ML estimates for possibly hypothetical materials (not calculations).

Crystal & Space group & System & Functional & Remark & Result \\
\hline
Ag₃TeS₃Br & R3m, no. 160 & - & ML-HSE06 & - & estimated electronic band gap 2.19 eV \\
MgHg₂Se₃ & Imm2, no. 44 & interstitial H & ML-HSE06 & further charges may be stable & (+/0) CTL above the VBM 0.98 eV \\
amorphous Y₁₈.₆Ti₁₆Hf₁.₈O₆₃.₆ & - & - & ML-r2SCAN+rVV10 & a learned potential made the glass & ΔE_f -3.66 eV/atom \\
SrMgRh₄S₈ & Fd3̄m, no. 227 & Co substituting for Rh, in the growth regime where the defect forms most readily & ML-r2SCAN+rVV10 with HSE06 band edges & further charges may be stable & formation energy ΔE_f with the Fermi level at the center of the bandgap 0.54 eV \\
NiMnO₂(OH) & Cmc2₁, no. 36 & (100)-oriented surface, from the bulk band edges & ML-r2SCAN+U+rVV10 & - & ionization energy 5.21 eV \\
Cs₃TlBr₆ & P2₁/c, no. 14 & - & ML-r2SCAN+rVV10 & - & electron effective mass m* 1.14 m0 \\
Y₂Mg₂O₅ & P1̄, no. 2 & - & ML-HSE06 & - & estimated electronic band gap 5.56 eV \\
monolayer MoSi2N4 on TiN(100) & - & - & ML-r2SCAN+rVV10 & - & work per unit area to rigidly separate the interface 0.53 J m-2 \\
ReCuAl2 & P4/mmm & neutral Cu vacancy, Cu-rich & ML-r2SCAN+rVV10 & - & defect formation enthalpy ΔH_f 0.89 eV \\
Ba₆SrZr(BO₃)₆ & R3̄, no. 148 & N substituting for O & ML-HSE06 & further charges may be stable & (+/0) CTL above the VBM 0.79 eV \\
Mg₄BeGe₁₀O₂₅ & Cmme, no. 67 & - & ML-LDA & without LO-TO splitting & maximum zone-center phonon frequency (no LO-TO splitting) 907 cm^-1 \\
Sr₃Ti₂Mn₃SiO₁₅ & P1, no. 1 & - & ML-r2SCAN+U & - & electron effective mass m* 3.3 m0 \\
BaBi2B4O10 & P21/c & V on Bi's site & ML-r2SCAN with HSE06 band edges & further charges may be stable & (0/−) CTL above the VBM 3.32 eV \\
LiYCr2O8 & I-4m2 & - & ML-r2SCAN & - & hole mass 4.6 m0 \\
KGdGeS₄ & P2₁, no. 4 & S vacancy & ML-r2SCAN with HSE06 band edges & further charges may be stable & (+/0) CTL above the VBM 1.07 eV \\
Sr₂Ag₂AsP & P6̄m2, no. 187 & - & ML-HSEsol & without LO-TO splitting & maximum zone-center phonon frequency (no LO-TO splitting) 227 cm^-1 \\
Tl2Te3Pd2Se3 & C2/c & - & ML-HSE06 & - & estimated electronic band gap 0.27 eV \\
interface between Tl(0001) and MgTiO₃(0001) & - & - & ML-r2SCAN+rVV10 with HSE06 band edges & - & n-type barrier height 1.63 eV \\
CuSe₃I & R3̄m, no. 166 & - & ML-HSE06 & - & estimated electronic band gap 1.93 eV \\
GeSeS & P2₁/c, no. 14 & As substituting for Ge & ML-HSE06 & further charges may be stable & (0/−) CTL above the VBM 1.62 eV \\
amorphous Y₁₇.₄Hf₁₄.₁Zr₄.₇O₆₃.₈ & - & - & ML-r2SCAN with HSE06's shift & a learned potential made the glass; this method failed a lab check & estimated Tauc band gap 5.39 eV \\
FrGaTe2 & I-42d & neutral Fr vacancy, Fr-rich & ML-r2SCAN & - & defect formation enthalpy ΔH_f 3.02 eV \\
(NH₄)₂Cu₂V₆O₁₈·8H₂O & P1̄, no. 2 & - & ML-HSE06 & - & estimated electronic band gap 3.98 eV \\
Mg₂CrAsN₄ & P2/m, no. 10 & pair of Cr_As and As_Cr antisite defects, charge: 0 & ML-r2SCAN & - & formation energy of a close antisite pair -0.18 eV \\
amorphous zirconium-boron-carbon (61 at.% Zr, 17 at.% B and 22 at.% C) & - & - & ML-r2SCAN & a learned potential made the glass & ΔE_f -0.39 eV/atom \\
K₄(OCN)I₃(312) & I4mm, no. 107 & - & ML-r2SCAN & - & specific surface energy 0.19 J m-2 \\
SrZrO₃–PbZr₀.₂₅Ti₀.₇₅O₃ heterointerface, (001) orientation, at the in-plane lattice constant of K₀.₅Ag₀.₅NbO₃ & - & - & an ML model of a dielectric-dependent hybrid + spin-orbit coupling & this method failed a lab check & barrier height for electrons going from SrZrO₃ to PbZr₀.₂₅Ti₀.₇₅O₃ -1.95 eV \\
ZrSeS & P3̄m1, no. 164 & neutral Zr vacancy, Zr-rich limit & ML-r2SCAN+rVV10 & - & defect formation enthalpy ΔH_f 7.37 eV \\
BiCoVO₆ & P312, no. 149 & - & ML-r2SCAN & - & bulk modulus K 175 GPa \\
amorphous Ti₂₆.₃Si₁₀.₂O₄₄.₄N₁₉ & - & - & ML-r2SCAN & a learned potential made the glass & zero-frequency dielectric constant 21.5 \\
Hf₂₄Zn₈PdRu₇ & R3m, no. 160 & - & ML-r2SCAN & - & estimated electronic band gap 0.00 eV \\
fcc tantalum & - & Mn at infinite dilution & ML-r2SCAN & - & solution energy relative to the elemental solute 0.29 eV \\